Estimates, from a fitted model

Columns: ML-estimated dielectric constant; ML-estimated average atomic volume [Å³]
Sr0.2Ca0.8MnP3, 21.4 17.94
EuGeTaO6, 21.1 12.47
FeSi3Bi2Se4S6, 16.6 23.9
PtSeO3, 6.9 14.75
Sr5Ta3.68Nb0.32O15, 34.4 13.37
Ba3La8O21Pt3S, 19.7 15.23
SnTe0.1S0.9, 44.7 25.4
As0.03P0.97, 11.9 20.3
Fe2.83Sn0.04S3.96, 15.9 16.81
Y2Se2O, 16.9 21.3
ZnTaLiO4, 14.8 11.07
CaTiSnO5, 40.2 12.70
PbNbTbO6, 22.8 13.12
LiSm3Cl2O4, 14.3 16.32
Si6I10O7 (P21/m), 4.94 30.2
In3FeCa4O10, 16.9 12.94
Cr3Yb2O12, 8.8 14.90
Si0.06Ge0.94, 15.6 22.4
Sn0.8Ge0.2PbO3, 55 13.95
NaPSnO3, 9.9 15.67
SrSiSnO5, 14.5 12.93
Bi0.51Y0.49VO4 (I41/amd), 23.1 13.79
GaCdI3, 10.0 37.0
Ca3.92Ba0.08ErB3O10, 10.4 12.48
FeMn2F6, 7.4 12.75
ScYPr2Te2O10, 16.5 14.99
Ti2PrO5, 25.6 12.18
Fe4Er2Ba2Te4Se19, 18.3 26.1
TaTiLaS6, 42.1 21.6
V3Sm6O16, 15.5 13.91
PrInSeS2, 19.2 24.3
Ga2Sr2O5, 11.1 14.23